Surrogate-model predictions

Task: estimate the ML-predicted r²SCAN+rVV10 result for P-4m2 AlInAs2(001) [zincblende (100)] on I-42d AgGaS2(101).
Answer: separation work 0.8 J m⁻²

Q: What does ML-predicted r²SCAN+rVV10 give for rhombohedral Ba3W2O9(01-12) deposited on cubic TiNiSn(110)?
A: The separation work is 1.2 J m⁻².

Task: estimate the ML-predicted r²SCAN+rVV10 result for α-Ti3AlC2(0001) deposited on tetragonal Hf2Si(211).
Answer: separation work 4 J m⁻²

Task: estimate the ML-predicted r²SCAN+rVV10 result for cubic BaF2(111) deposited on cubic AlP(111)A.
Answer: separation work 1.1 J m⁻²